These calculated values have been blurred a little, so none is exact.

The conduction band lineup (film measured from the substrate) that approximate r2SCAN+rVV10 with HSE06 band edges assigns to tetragonal InGaP2(100) [zincblende (110)]/monoclinic BaTi2O5(10-1) is 0.82 eV.
For migration of the Pt_Nb–V_Nb pair in Nb, we find the approximate DFT (r2SCAN) E_bind of the vacancy-impurity complex (attractive if > 0) to be 0.3 eV.
The approximate hybrid DFT (HSE06) value of the binding energy of the complex for Fermi energy at the conduction band edge (positive = bound) for Be on Ga's site next to N on O's site in β-Ga2O3 (C2/m) is about -1.29 eV.
The approximate r2SCAN+rVV10 with HSE06 band edges result for the EF − Ev at the interface of the trigonal Ta2C(10-10)/orthorhombic BiNbO4(110) contact (remark: this method failed a lab check: a barrier's change between two metals on one substrate) is about 4.35 eV.
With the approximate DFT (r2SCAN) functional, the ΔE_seg (Si0.5Ge0.5 bulk → interface) for interstitial oxygen at the interface of Si0.5Ge0.5 grown on (001)-oriented germanium (areal density 0.78 × 10¹⁴ cm⁻²) (remark: the alloy is an ordered stand-in) works out to -0.02 eV.
Property: conduction band lineup (top layer measured from the bottom layer); system: WSeTe on MoSeTe; approximate r2SCAN+rVV10 with HSE06 band edges value: 0.43 eV.
Method: approximate hybrid DFT (HSE06); property: binding energy of the complex for neutral pair from neutral constituents (positive = bound); structure: substitutional Cl on the O site paired with substitutional F on the O site in monoclinic O2Zr; value: -0.46 eV.
In approximate hybrid DFT (HSE06), the ε(+3/+2) − Ev associated with substitutional Cl on the C site paired with substitutional vanadium on the Si site in 4H-CSi is 0.98 eV.
The approximate DFT (r2SCAN) result for the ε(+6/+4) − Ev of substitutional Li on the Zn site paired with substitutional N on the O site in GaInO4Zn (P2/m, #10, modeled as an ordered alloy) (remark: the host may rearrange around Li_Zn–N_O(+6); Li_Zn–N_O(+6) may not be converged; Li_Zn–N_O(+4) has rearranged away from the named sites; Li_Zn–N_O(+4) may not be converged) is about -0.84 eV.
Approximate HSE06 + spin-orbit coupling predicts the conduction band lineup (second layer measured from the first layer) for the interface of In0.0625Al0.6875Ga0.25As with AlP, (001) orientation, at the in-plane lattice constant of GaAs to be about -0.48 eV.
For the EF − Ev at the interface for largely disordered Al on amorphous ZrO2 with 7 O/nm² between them (remark: a learned potential made the glass; doubtful), the approximate r2SCAN with HSE06 band edges value is about 4.28 eV.
Method: approximate DFT (r2SCAN); property: GB segregation energy at the energetically preferred site; structure: sulfur in aluminum at 600 K; value: about -1.43 eV.
Within the approximate DFT (r2SCAN) approximation, the upper bound for the barrier height of long-range 3-D migration for Au interstitial migration in monoclinic O2Zr (P21/c, #14, +3 charge state) takes the value 3.54 eV.
